# Machine-learning estimates for real and hypothetical materials

compound & functional & remark & energy of formation from the elements [eV atom⁻¹] \\
\hline
amorphous Si54Mn24Ba22 oxynitride with 21% N & ML-r2SCAN+rVV10 & a learned potential made the glass & -2.54 \\
amorphous Fe50W27B23 & ML-r2SCAN & a learned potential made the glass & 0.13 \\
glassy Si$_{0.66}$Zr$_{0.34}$O$_{1.41}$N$_{0.4}$ & ML-r2SCAN+rVV10 & a learned potential made the glass & -2.69 \\
amorphous Ga38Se28Sn19In15 oxide & ML-r2SCAN+rVV10 & a learned potential made the glass & -1.72 \\